Estimates from a network trained on simulations for real and hypothetical materials (not first-principles results):

Rh$_2$Ge/AlGaSb$_2$(110) metal-semiconductor junction | ML-r²SCAN | interface energy 0.18 J m-2
Si$_{0.34375}$Ge$_{0.65625}$–In$_{0.0625}$Al$_{0.8125}$Ga$_{0.125}$As$_{0.1875}$P$_{0.8125}$ heterointerface, strained to Si (001) | ML-HSE06 with spin–orbit coupling (remark: this method failed a lab check) | ΔE$_v$ (Si$_{0.34375}$Ge$_{0.65625}$ relative to In$_{0.0625}$Al$_{0.8125}$Ga$_{0.125}$As$_{0.1875}$P$_{0.8125}$) 1.15 eV
Ti$_2$In$_5$/AlGaAs$_2$(110) metal-semiconductor junction | ML-r²SCAN | interface energy 0.78 J m-2
TiV$_2$O$_5$ in Cmcm | ML-PBEsol+U | low-frequency dielectric constant 19.3
Ta$_4$NbC$_4$ in I4/m | ML-PBEsol | ΔE$_f$ -0.67 eV/atom
Fe in Pm-3n, dilute Zn solute | ML-r²SCAN | heat of solution with respect to the pure elemental solute 0.24 eV
HgAl$_3$ in P6$_3$/mmc | ML-r²SCAN+rVV10 | predicted bandgap 0.00 eV
(110)-oriented K$_3$LuSi$_3$O$_9$ surface in Pmn2$_1$ | ML-r²SCAN | IP 4.40 eV
(2$\bar{1}$0)-oriented TaGaBiSbO$_8$ surface in P1, from the bulk band edges | ML-r²SCAN | IP 7.48 eV
AcH$_6$C$_7$O$_2$ in Imma | ML-r²SCAN+rVV10 | m$_h$ 2.58 m₀
interface between aluminum(001) and lanthanum aluminate (10$\bar{1}$0) | ML-r²SCAN+rVV10 (remark: this method failed a lab check) | work of separation 1.07 J m-2
R-3m Ti8C5(01-12) on P-3m1 CaMg2As2(0001) | ML-r²SCAN+rVV10 with HSE06 band edges (remark: this method failed a lab check) | Schottky barrier Φ$_n$ 0.56 eV
Ga$_4$GeSb$_2$Te in I$\bar{4}$2m, Mg$_{Ga}$ defect | ML-DD-RSH-CAM (remark: further charges may be stable) | transition level ε(0/−1) measured from the VBM 0.00 eV
Li$_2$AgIn in F$\bar{4}$3m | ML-r²SCAN | predicted bandgap 0.00 eV
amorphous Si46Y45B9 oxynitride with 51% N | ML-r²SCAN (remark: a learned potential made the glass) | DC dielectric constant 13.6
Pd$_3$Zn in Pm$\bar{3}$m, Vac$_{Pd}$ (q = 0) defect, Pd-rich regime | ML-r²SCAN | E$_{form}$ 1.07 eV